ML estimates (not calculations):

Within ML-r²SCAN with hybrid band edges, amorphous Sr0.8Ge0.2O1.2 on GaN (remark: a learned potential made the glass; this method failed a lab check) is found to have a conduction band offset (barrier for electrons) of 1.3 eV.
amorphous PrNbO4 on 4H-SiC was studied in ML-r²SCAN with hybrid band edges (remark: a learned potential made the glass; this method failed a lab check; 4f levels left out), where its conduction band offset (barrier for electrons) equals -0.1 eV.
Within ML-r²SCAN with hybrid band edges, GaN covered by Ga0.8Sm0.2O1.5 (remark: a learned potential made the glass; this method failed a lab check; 4f levels left out) is found to have a conduction band offset (barrier for electrons) of 0.7 eV.
Within ML-r²SCAN with hybrid band edges, SiGe3 covered by La0.8Nd0.2O1.5 (remark: a learned potential made the glass; this method failed a lab check; 4f levels left out) is found to have a conduction band offset (barrier for electrons) of 2.4 eV.
Within ML-r²SCAN with hybrid band edges, amorphous CaZrO3 on monolayer MoSe2 (remark: a learned potential made the glass; this method failed a lab check) is found to have a conduction band offset (barrier for electrons) of 2.8 eV.
Ge7Sn covered by Dy2O3 was studied in ML-r²SCAN with hybrid band edges (remark: a learned potential made the glass; this method failed a lab check; 4f levels left out), where its conduction band offset (barrier for electrons) equals 2.8 eV.
4H-SiC covered by Zr0.8Si0.2O1.71N0.19 was studied in ML-r²SCAN with hybrid band edges (remark: a learned potential made the glass; this method failed a lab check), where its conduction band offset (barrier for electrons) equals 0.5 eV.
In2AsP covered by Al0.8Y0.2O1.5 was studied in ML-r²SCAN with hybrid band edges (remark: a learned potential made the glass; this method failed a lab check), where its conduction band offset (barrier for electrons) equals 3.2 eV.